## NaCl-type ThGe (100)/cubic Sc4C3 (110) interface
ML-r2SCAN+rVV10 with HSE06 band edges results
remark: this method failed a lab check
p-type SBH: 0.1 eV

## cubic TiRu (100)/orthorhombic GeF2 (011) interface
ML-r2SCAN+rVV10 with HSE06 band edges results
remark: this method failed a lab check
p-type SBH: 2.8 eV

## hexagonal NiSb (10-10)/orthorhombic GeAsSe (001) interface
ML-r2SCAN+rVV10 with HSE06 band edges results
remark: this method failed a lab check
p-type SBH: 1.4 eV

## fcc Pd (100)/cubic BAs (110) interface
ML-r2SCAN+rVV10 with HSE06 band edges results
remark: this method failed a lab check
p-type SBH: 0.4 eV

## CsCl-type HoHg (100)/SiO2 (110) [I-42d] interface, coincidence cell 2
ML-r2SCAN+rVV10 with HSE06 band edges results
remark: this method failed a lab check; 4f levels left out
p-type SBH: 5.8 eV

## hexagonal YGa2 (11-20)/antiperovskite K3AuO (110) interface
ML-r2SCAN+rVV10 with HSE06 band edges results
remark: this method failed a lab check
p-type SBH: 0.6 eV

## orthorhombic Hf3AlN (010)/orthorhombic Ag2SeO4 (001) interface
ML-r2SCAN+rVV10 with HSE06 band edges results
remark: this method failed a lab check
p-type SBH: 2.0 eV

## L12 Ni3Si (111)/cubic CaS (100) interface, coincidence cell 2
ML-r2SCAN+rVV10 with HSE06 band edges results
remark: this method failed a lab check
p-type SBH: 2.5 eV

## cubic FeNi3 (100)/hexagonal MoSe2 (0001) interface
ML-r2SCAN+rVV10 with HSE06 band edges results
remark: this method failed a lab check
p-type SBH: 0.8 eV

## hexagonal V2AlC (0001)/tetragonal SrTiN2 (001) interface
ML-r2SCAN+rVV10 with HSE06 band edges results
remark: this method failed a lab check
p-type SBH: 1.7 eV

## tetragonal Sn (100)/tetragonal AgAuF4 (110) interface
ML-r2SCAN+rVV10 with HSE06 band edges results
remark: this method failed a lab check
p-type SBH: 1.6 eV

## bcc Nb (100)/perovskite YScO3 (001) interface
ML-r2SCAN+rVV10 with HSE06 band edges results
remark: this method failed a lab check
p-type SBH: 4.2 eV